However they are worded, all statements below give machine-learned estimates of the named method's results, not calculations or measurements. Some random noise has been added.

Our ML-predicted r²SCAN estimate of the relaxed interfacial work of separation for the Ir(111)/Na2O(111) stack with 2/3 ML of N between the layers (remark: not checked against measurements) is about 0.1 J/m².
Checked the ML-predicted r²SCAN work of separation after relaxation for the Ru(0001)/MgO(110) boundary decorated with 0.50 ML of F (remark: not checked against measurements) and got 2.1 J/m².
In this work, the separation energy per unit area (after relaxation, impurity kept on the side that minimizes the energy) for Co(0001) on TiN(110) with N at an areal density of 12.7 nm^-2 between them (remark: this method has passed no lab check, and failed one on pairs that react) at the ML-predicted r2SCAN+rVV10 level is 2.1 J/m².
ML-predicted r²SCAN interfacial work of separation for the Cr(110)/Ta-terminated tungsten carbide-type TaN(10-12) boundary decorated with a sheet density of 8.8e14 B atoms per cm² (remark: not checked against measurements): about 5.1 J/m².
The ML-predicted r²SCAN number for the work of separation (relaxed separated slabs minus the joined interface, per unit area, with the impurity on its preferred side) of the Cd(0001)/Ti2N(110) stack with a sheet density of 8.3e14 O atoms per cm² between the layers (remark: not checked against measurements) is 0.4 J/m².
The ML-predicted r²SCAN result for the work of separation (relaxed, with the impurity staying on whichever surface gives the lower energy) of a film of Os(0001) on B-terminated ScB2(0001) with F at a coverage of 0.44 ML at the interface (remark: not checked against measurements) is about 0.9 J/m².
In the case of an interface holding 1/4 ML of F between Tl(0001) and B-terminated TaB2(0001) (remark: not checked against measurements), the relaxed work of adhesion from ML-predicted r²SCAN is 0.94 J/m².
Our ML-predicted r²SCAN estimate of the work of separation (relaxed, with the impurity staying on whichever surface gives the lower energy) for the Ni(111)/LaOBr(001) interface with 5.8e14 atoms/cm² of Cl (remark: not checked against measurements) is about 0.0 J/m².
Property: interfacial work of separation; system: IrO2(100) covered first with F at 2.8 atoms per nm² and then with Ag(111) (remark: this method has passed no lab check, and failed one on pairs that react); ML-predicted r2SCAN+rVV10 value: 2.06 J/m².
Checked the ML-predicted r2SCAN+rVV10 relaxed work of separation (cost per unit area of detaching the film, with the impurity on the more favourable face) for C-terminated W2C(110) coated with Ru(0001), with Cl at 2.5 atoms per nm² at the boundary (remark: this method has passed no lab check, and failed one on pairs that react) and got 2.0 J/m².
The ML-predicted r²SCAN functional places the relaxed separation work (lower of the values for leaving the impurity on the film or on the substrate) for Sn(100) bonded to YF3(001) with Al at an areal density of 11.5 nm^-2 in between (remark: not checked against measurements) at about 0.5 J/m².
For the interfacial work of separation (both surfaces relaxed, impurity retained by the one that binds it more strongly) of the Os(0001)/B-terminated ScB2(0001) stack with Al at 10.0 atoms per nm² between the layers (remark: not checked against measurements), ML-predicted r²SCAN yields 3.7 J/m².
